Surrogate-model predictions

When the S_Si-Sc_Si pair in 4H-SiC is calculated with ML-predicted HSE06, the defect-pair binding energy for S_Si(+1) + Sc_Si(-1) → S_Si–Sc_Si(0) is 0.81 eV.
When a complex of a Fe_Hf substitution and Mg in place of one Hf atom in o-HfO2 in Pca21 is calculated with ML-predicted HSE06 (remark: shallow levels aren't counted), the transition level for -3/-4 relative to the VBM is 3.76 eV.